Properties predicted by machine learning for real and hypothetical materials.

Cs6C32Te9 (space group Pmm2), (100) surface / ML-r2SCAN+rVV10 / surface energy 0.17 J/m2